Estimates for ideal, clean interfaces

ML-predicted r2SCAN+rVV10 predicts that R-3m RbDyS2(10-11) on I4/mmm Th2N2Te(102) has a W_sep of 0.7 J/m².

ML-predicted r2SCAN+rVV10 gives an orthorhombic TiGe₂(010)/orthorhombic Ca₃VN₃(010) stack (remark: this method failed a lab check: work of separation) a W_sep of 1.2 J/m².

ML-predicted r2SCAN+rVV10 predicts that a tetragonal Mn₂Au(001)/cubic YPt₂(100) stack has a W_sep of 3.4 J/m².

ML-predicted r2SCAN+rVV10 gives a tetragonal NbPd₃(001)/tetragonal Cu₂ZnGeS₄(001) stack (remark: this method failed a lab check: work of separation) a W_sep of 2.2 J/m².

ML-predicted r2SCAN+rVV10 predicts that a tetragonal NbPd₃(001)/orthorhombic BaMgF₄(010) stack (remark: this method failed a lab check: work of separation) has a W_sep of 0.7 J/m².

ML-predicted r2SCAN+rVV10 predicts that P63/mmc Ti2AlC(0001) on P6/mmm YCu5(10-10) has a W_sep of 3.6 J/m².

ML-predicted r2SCAN+rVV10 predicts that an orthorhombic AlInN₂(010) [wurtzite (10-10)]/tetragonal AuBr(001) stack has a W_sep of 0.4 J/m².

ML-predicted r2SCAN+rVV10 predicts that P-3m1 Mg3Sb2(0001) on Pnma Sb2S3(100) has a W_sep of 0.6 J/m².

ML-predicted r2SCAN+rVV10 gives P-3m1 Ag2F(01-11) on C2/c Ta6S(001) a W_sep of 3.4 J/m².

ML-predicted r2SCAN+rVV10 predicts that Pm-3n V3Sn(110) on Pnma Co2Si(100) has a W_sep of 6.2 J/m².

ML-predicted r2SCAN+rVV10 predicts that P6/mmm YGa2(11-20) on Immm Nb3B4(101) has a W_sep of 3.5 J/m².

ML-predicted r2SCAN+rVV10 gives Pnnm CuSe2(010) on P6/mmm TaB2(10-11) a W_sep of 1.3 J/m².

ML-predicted r2SCAN+rVV10 gives I4/mmm Sr2TiO4(001) on Fm-3m ThO2(110) a W_sep of 1.6 J/m².

ML-predicted r2SCAN+rVV10 gives an orthorhombic TiGe₂(010)/tetragonal Mo₂N(001) stack a W_sep of 3.1 J/m².

ML-predicted r2SCAN+rVV10 predicts that an orthorhombic BaCu₄S₃(010)/orthorhombic AgCuS(001) stack has a W_sep of 0.5 J/m².

ML-predicted r2SCAN+rVV10 predicts that Pm-3m TbHg(100) on P4/nmm PaAs2(001) has a W_sep of 2.4 J/m².

ML-predicted r2SCAN+rVV10 gives a cubic Al(111)/rhombohedral RbDyS₂(101̄4) stack (remark: this method failed a lab check: work of separation) a W_sep of 0.8 J/m².

ML-predicted r2SCAN+rVV10 gives a tetragonal WSi₂(001)/cubic LuPd(111) stack a W_sep of 3.1 J/m².

ML-predicted r2SCAN+rVV10 predicts that a hexagonal SrAgP(0001)/trigonal HfS₂(0001) stack has a W_sep of 1 J/m².

ML-predicted r2SCAN+rVV10 gives C2/c Pd5B2(100) on P-6m2 WC(10-10) a W_sep of 3.1 J/m².

ML-predicted r2SCAN+rVV10 predicts that a cubic Ir₂P(110)/hexagonal Mg(101̄0) stack has a W_sep of 2.9 J/m².

ML-predicted r2SCAN+rVV10 gives P-3m1 MgBr2(0001) on R-3m YOF(0001) a W_sep of 0.3 J/m².

ML-predicted r2SCAN+rVV10 predicts that a hexagonal LaCu₂(0001)/rhombohedral Tl₂O(0001) stack (remark: this method failed a lab check: work of separation) has a W_sep of 1 J/m².

ML-predicted r2SCAN+rVV10 gives the Pt(111)/LiF(001) interface (remark: this method failed a lab check: a work of adhesion's change between two substrates) a W_sep of 0.5 J/m².